Estimates, from a fitted model

Columns: ML-estimated highest zone-centre phonon frequency [THz]; ML-estimated melting temperature T_m [K]; ML-estimated volume per atom [Å^3]; ML-estimated formation enthalpy [eV/atom]
GaP<sub>0.83</sub>Sb<sub>0.17</sub> 11.2 1400 21.5 -0.44
Al<sub>0.05</sub>B<sub>0.95</sub>Se 32.0 1200 17.23 -0.39
Sb<sub>2</sub>Ni<sub>3</sub> 8.06 1300 15.44 -0.28
HgCr1.9Ga0.1Se4 8.63 1300 22.3 -0.60
Cs2Ge2Se5 9.43 830 34.2 -0.83
Ba2SrSO6 29.9 1900 15.39 -2.79
Gd2NiIrO6 19.5 1800 11.74 -2.45
CdC<sub>2</sub>O<sub>2</sub> 56.8 1000 12.92 -0.76